Approximate values from a learned model for possibly hypothetical materials (not first-principles results):

| formula | symmetry | functional | remark | result |
|---|---|---|---|---|
| MgZrCo2 | Fm-3m | ML-r²SCAN | - | E_form -0.10 eV atom⁻¹ |
| hexagonal Zr (0001)/4H SiC (11-20) | - | ML-r²SCAN+rVV10 with HSE06 band edges | this method failed a lab check | n-type Schottky barrier 1.48 eV |